# Properties predicted by machine learning for real and hypothetical materials (not simulated directly)

We ran ML-r2SCAN on Au3PSe4 (space group I-4m2) and found that its r2SCAN high-frequency relative permittivity is 10.8.
When Zn2CdSeS2 (space group Pn-3) is calculated with ML-r2SCAN, the r2SCAN high-frequency relative permittivity is 5.89.